README: all listed values are machine-learned estimates of what the stated method would give and should not be cited as calculations or measurements. Some random noise has been added.

Property: bulk-to-interface transfer energy (dopant energy at the best interface site minus that in the semiconductor); system: a single Ga atom replacing Si sitting between the TiAl2 film and the Si(111) surface (remark: an idealized interface); ML-estimated r2SCAN meta-GGA value: -1.5 eV.
If ML-estimated r2SCAN meta-GGA is used for S at a site normally held by Si at the junction of Mo and SiGe(110) (remark: an idealized interface), the resulting minimum segregation energy (interface minus semiconductor interior, at the most favourable site) is -2.4 eV.
Question: For the Cu interstitial at the interface of Si(001) with an overlayer of a-Sc0.6La0.4O1.5 (remark: an idealized interface; a learned potential made the glass), what is the energy of segregation (dopant at the optimal interface site minus dopant in the semiconductor) in ML-estimated r2SCAN meta-GGA? Answer: about -0.5 eV.
For P occupying one Si site at an interface site in the Ta/SiGe(110) stack (remark: an idealized interface), we find the ML-estimated r2SCAN meta-GGA segregation energy (minimum dopant energy over interface sites minus its energy within the semiconductor) to be about -1.4 eV.
Using ML-estimated r2SCAN meta-GGA, we find that the segregation energy (final minus initial energy as the dopant leaves the semiconductor interior for the best interface site) for the Hf interstitial where Ca5Ge3 meets Ge(001) (remark: an idealized interface) is -1.54 eV.
According to ML-estimated r2SCAN meta-GGA, the segregation energy (negative when the best interface site is more stable than a site inside the semiconductor) for the Fe_i defect at the buried interface of a-Lu0.8Ti0.2O1.6-covered Si(001) (remark: an idealized interface; a learned potential made the glass) equals 0.4 eV.
For a system consisting of Mg on the Si sublattice at the junction of PdGa and Si(001) (remark: an idealized interface), the ML-estimated r2SCAN meta-GGA segregation energy (minimum dopant energy over interface sites minus its energy within the semiconductor) is -3.0 eV.
Here the best-site segregation energy for a single Na interstitial located at the SiGe(110)/V3Si boundary (remark: an idealized interface) is given by ML-estimated r2SCAN meta-GGA as -2.07 eV.
Entry for one Be atom in place of a host Si atom placed at the Hf5Si3-on-Si(111) interface (remark: an idealized interface): ML-estimated r2SCAN meta-GGA interfacial segregation energy = -1.6 eV.
Turning to Ge substituting for Si at the interface between Er3Si5 (AlB2 type with ordered vacancies) and Si(110) (remark: an idealized interface), the ML-estimated r2SCAN meta-GGA segregation energy (negative when the best interface site is more stable than a site inside the semiconductor) amounts to 0.1 eV.
What does ML-estimated r2SCAN meta-GGA give for the minimum segregation energy (interface minus semiconductor interior, at the most favourable site) of a single Mg atom replacing Si in the interfacial region of Nb/Si(110) (remark: an idealized interface)? -2.4 eV.
